Estimated by a model fitted to DFT

compound, symmetry, system, method, result
Si2N2O, Cmc21, "interstitial H next to interstitial vanadium (V, which isn't a vacancy)", estimated HSE06, "E_bind (neutral pair from neutral constituents, > 0 is attractive) 3.14 eV"
3C-SiC, F-43m, C occupying one Si site immediately neighbouring substitutional Te on the C site, surrogate HSE06, binding energy for C_Si(0) + Te_C(+2) + 2 e⁻ → C_Si–Te_C(0) 1.72 eV
wurtzite GaN, -, complex of C substituting for N and substitutional Ca on the Ga site at nearest-neighbour separation, surrogate HSE06, binding energy of the pair in charge state +2 2.18 eV
wurtzite BeO, -, S substituting for O directly beside the N_O substitutional defect, ML-estimated HSE06, reaction energy gain for N_O(0) + S_O(+1) → N_O–S_O(+1) 1.48 eV
α-Al2O3, R-3c, V_Al vacancy beside Te on the O site, ML-estimated HSE06, Fermi-level-dependent binding energy at the conduction band's bottom 1.54 eV
alpha-quartz SiO2, P3221, complex of arsenic at an oxygen site and nitrogen at an oxygen site, ML-estimated HSE06, pair binding energy for a Fermi level at the valence band's top 1.98 eV
monoclinic HfO2, -, Mo_Hf substitutional defect in the first coordination shell of Sc substituting for Hf, estimated HSE06, charge-conserving binding energy for Mo_Hf(+1) + Sc_Hf(-1) → Mo_Hf–Sc_Hf(0) 0.29 eV
zinc-blende SiGe, -, "vacancy of Si next to interstitial Cu, an ordered alloy", surrogate HSE06, charge-neutral pair binding energy 2.03 eV